glassy (WO3)0.611(In2O3)0.229(Al2O3)0.16 by ML-r²SCAN with HSE06's shift (remark: a learned potential made the glass; this method failed a lab check) => estimated Tauc gap 4.2 eV
amorphous Hf51Al49 oxynitride with 48% N by ML-r²SCAN with HSE06's shift (remark: a learned potential made the glass; this method failed a lab check) => estimated Tauc gap 3.7 eV
amorphous Ta64Ti20Ge16 oxide by ML-r²SCAN with HSE06's shift (remark: a learned potential made the glass; this method failed a lab check) => estimated Tauc gap 4.5 eV
glassy TaO1.276N0.816 by ML-r²SCAN with HSE06's shift (remark: a learned potential made the glass; this method failed a lab check) => estimated Tauc gap 3.3 eV
glassy Si0.74Ca0.26O1.039N0.467 by ML-r²SCAN with HSE06's shift (remark: a learned potential made the glass; this method failed a lab check) => estimated Tauc gap 5.5 eV
amorphous Ni51Hf35Ti14 oxide by ML-r²SCAN with HSE06's shift (remark: a learned potential made the glass; this method failed a lab check) => estimated Tauc gap 4.2 eV
amorphous Al85Mg15 oxynitride with 19% N by ML-r²SCAN with HSE06's shift (remark: a learned potential made the glass; this method failed a lab check) => estimated Tauc gap 4.6 eV
amorphous Si72Al28 oxide by ML-r²SCAN with HSE06's shift (remark: a learned potential made the glass; this method failed a lab check) => estimated Tauc gap 6.7 eV
glassy (Ta2O5)0.852(TeO2)0.148 by ML-r²SCAN with HSE06's shift (remark: a learned potential made the glass; this method failed a lab check) => estimated Tauc gap 4.5 eV
amorphous Y70Sc12Zr11Hf7 oxynitride with 56% N by ML-r²SCAN with HSE06's shift (remark: a learned potential made the glass; this method failed a lab check) => estimated Tauc gap 3.0 eV
glassy (SiO2)0.71(HfO2)0.29 by ML-r²SCAN with HSE06's shift (remark: a learned potential made the glass; this method failed a lab check) => estimated Tauc gap 6.3 eV
glassy Sb3Te84Se13 (at.%) by ML-r²SCAN with HSE06's shift (remark: a learned potential made the glass; this method failed a lab check) => estimated Tauc gap 0.5 eV